# Surrogate-model predictions for known or invented materials (not simulated directly)

With ML-r2SCAN+rVV10, we obtain for Sr₄SbAsO [I4mm, #107] (absolute temperature 300 K) a κL (isotopically pure) of 1.91 W/(m K).
Calculations on thallium mercury fluoride (TlHg₃F₇) [P6₃, #173] (absolute temperature 300 K) with ML-DFT (r2SCAN) yield a κL (isotopically pure) of 0.63 W/(m K).
With ML-DFT (r2SCAN), we obtain for LiZn2SbS4 [I-42m] (at 300 K) a κL (isotopically pure) of 3.7 W/(m K).
With ML-DFT (r2SCAN), we obtain for barium magnesium silver phosphide (Ba₃Mg₇AgP₇) [F4̄3m, #216] (absolute temperature 300 K) a κL (isotopically pure) of 2.02 W/(m K).
Calculations on Sr₂AlGeP [P2₁/m, #11] with ML-r2SCAN+rVV10 yield a directionally averaged lattice thermal conductivity κl at room temperature for a monoisotopic composition (Peierls–Boltzmann equation, r2SCAN) of 2.69 W/(m K).
Calculations on NiSn₂(PO₄)₂ [P2₁/c, #14] (absolute temperature 300 K) with ML-r2SCAN+U yield a κL (isotopically pure) of 1.55 W/(m K).
Calculations on ordered Hg₀.₂Zn₀.₈Te [P3m1, #156] (absolute temperature 300 K) with ML-r2SCAN+rVV10 yield a κL (isotopically pure) of 2.79 W/(m K).
With ML-DFT (r2SCAN), we obtain for Mg5SeS4 [R3m] a directionally averaged lattice thermal conductivity κl at room temperature for a monoisotopic composition (Peierls–Boltzmann equation, r2SCAN) of 20.6 W/(m K).
With ML-r2SCAN+rVV10, we obtain for SiGeTe₃ [R3̄, #148] (temperature: 300) a directionally averaged lattice thermal conductivity κl at room temperature for a monoisotopic composition (Peierls–Boltzmann equation, r2SCAN) of 1.63 W/(m K).
With ML-DFT (r2SCAN), we obtain for Y2MgNpPt2O9 [P-4m2] (temperature: 300) a directionally averaged lattice thermal conductivity κl at room temperature for a monoisotopic composition (Peierls–Boltzmann equation, r2SCAN) of 7.3 W/(m K).
Calculations on calcium cobalt nitride (CaCoN₃) [C2/m, #12] (temperature: 300) with ML-DFT (r2SCAN) yield a directionally averaged lattice thermal conductivity κl at room temperature for a monoisotopic composition (Peierls–Boltzmann equation, r2SCAN) of 2.87 W/(m K).
Calculations on cadmium hydroxychloride [R3̄m, #166] (absolute temperature 300 K) with ML-DFT (r2SCAN) yield a κL (isotopically pure) of 3.3 W/(m K).
With ML-DFT (r2SCAN), we obtain for NaBeNbO4 [Pnma] (temperature: 300) a directionally averaged lattice thermal conductivity κl at room temperature for a monoisotopic composition (Peierls–Boltzmann equation, r2SCAN) of 5.5 W/(m K).
Calculations on Cr₄In₂Ga₄FeO₁₆ [P2₁, #4] (absolute temperature 300 K) with ML-r2SCAN+U yield a κL (isotopically pure) of 8.8 W/(m K).
With ML-DFT (r2SCAN), we obtain for Ca₃Ta₂Si₂N₈ [Pca2₁, #29] (temperature: 300) a directionally averaged lattice thermal conductivity κl at room temperature for a monoisotopic composition (Peierls–Boltzmann equation, r2SCAN) of 1.73 W/(m K).
Calculations on MnCr₂SO₈ [Cmmm, #65] (absolute temperature 300 K) with ML-r2SCAN+U yield a κL (isotopically pure) of 35 W/(m K).
Calculations on Ca₅C₂N₆ [C2/c, #15] with ML-DFT (r2SCAN) yield a directionally averaged lattice thermal conductivity κl at room temperature for a monoisotopic composition (Peierls–Boltzmann equation, r2SCAN) of 2.34 W/(m K).
With ML-r2SCAN+rVV10, we obtain for In₂TeS₄ [C2/m, #12] (absolute temperature 300 K) a κL (isotopically pure) of 2.81 W/(m K).
With ML-DFT (r2SCAN), we obtain for tin zirconium oxide (SnZr₃O₈) [I222, #23] (absolute temperature 300 K) a κL (isotopically pure) of 4.0 W/(m K).
With ML-DFT (r2SCAN), we obtain for NaAcTeSe [R3m] (at 300 K) a κL (isotopically pure) of 1.68 W/(m K).
Calculations on ordered Al₀.₁₂₅Ga₀.₈₇₅As [F4̄3m, #216] (absolute temperature 300 K) with ML-DFT (r2SCAN) yield a κL (isotopically pure) of 36 W/(m K).
Calculations on sodium copper oxide (NaCu₃O₂) [R3̄m, #166] (absolute temperature 300 K) with ML-r2SCAN+U yield a κL (isotopically pure) of 3.4 W/(m K).
Calculations on Sr₂VO₄F [P1̄, #2] (absolute temperature 300 K) with ML-DFT (r2SCAN) yield a κL (isotopically pure) of 1.82 W/(m K).
With ML-r2SCAN+rVV10, we obtain for Al₂₀Ga₂Sb₁₉As₃ [P312, #149] (absolute temperature 300 K) a κL (isotopically pure) of 23.2 W/(m K).